This document contains no calculations or measurements, only machine-learned estimates of what each named method would give. Some random noise has been added.

When an overlayer of Ag(001) on C49-type TiSi2(111) with S at an areal density of 2.9 nm^-2 at the buried interface (remark: this method has passed no lab check, and failed one on pairs that react) is treated with ML-predicted r2SCAN+rVV10, the film-substrate work of separation (including relaxation, with the impurity remaining on the surface where it is more stable) is 1.3 J/m2.
For a cluster of one S substituted next to a vacancy in Ge after capturing Ag at an interstitial site, the ML-predicted HSE06 interstitial detachment energy (cost of moving the added interstitial far from the cluster, all species neutral) is 3.28 eV.
Checked the ML-predicted r2SCAN dopant segregation energy (best interface site relative to the semiconductor interior, negative if the interface is preferred) for an interface between amorphous Al0.7Ca0.3O1.35 and SiGe3(001) containing substitutional Ga on the Si site (remark: an idealized interface; a learned potential made the glass) and got 0.03 eV.
For the binding energy (energy released when two neutral defects form a neutral pair) of the first-neighbour pair formed by the Li interstitial and C at a site normally held by Si in SiGe (F-43m), ML-predicted HSE06 yields 0.37 eV.
We report the ML-predicted r2SCAN relaxed adhesion energy (work per area to split the interface, minimized over which surface keeps the impurity) for the interface between Ag(111) and rutile-type IrO2(110) containing 8.6e14 Al atoms per square centimetre (remark: not checked against measurements) as 2.0 J/m2.
For a system consisting of paratellurite-type TeO2(101) coated with V(110), with 5.8 atoms/nm² of Mn at the boundary (remark: this method failed a lab check: a work of adhesion's change between two substrates), the ML-predicted r2SCAN+rVV10 work of separation after relaxation is 4.18 J/m2.
The relaxed separation work (lower of the values for leaving the impurity on the film or on the substrate) for Ta(110) bonded to YTaO4(010) (M′-fergusonite structure) with F at a coverage of 3/4 ML in between (remark: this method failed a lab check: a work of adhesion's change between two substrates), according to ML-predicted r2SCAN+rVV10, is 0.8 J/m2.
ML-predicted r2SCAN puts the segregation energy (energy change on moving the dopant from inside the semiconductor to its most stable interface site) for the As_Si substitutional defect at the interface of Si(110) with an overlayer of PdSn4 (remark: an idealized interface) at -0.6 eV.
ML-predicted HSE06 puts the interstitial detachment energy (cost of moving the added interstitial far from the cluster, all species neutral) for the Mo interstitial held at a dopant-vacancy complex of composition PV in Si (Fd-3m) at 3.4 eV.
When a pair of adjacent defects in polar orthorhombic HfO2 comprising Br occupying one O site and the Sc interstitial (remark: all defects neutral) is treated with ML-predicted HSE06, the binding energy is about -0.9 eV.
Using ML-predicted HSE06, we find that the trap binding energy (last interstitial only, all species neutral, positive if trapped) for a complex of one vacancy and one S on adjoining lattice sites in silicon with the F_i defect attached is about 3.07 eV.
